Surrogate-model predictions for real and hypothetical materials (not simulated directly)

At the ML-r2SCAN+rVV10 with HSE06 band edges level, a film of Sb(0001) [R-3m] on Ca4P2O(001) [I4/mmm] (remark: this method failed a lab check) shows a Schottky barrier height for electrons of 1.22 eV.
At the ML-r2SCAN+rVV10 with HSE06 band edges level, a film of LaCd(110) [Pm-3m] on Cu2O(110) [Pn-3m] (remark: this method failed a lab check) shows a Schottky barrier height for electrons of 0.46 eV.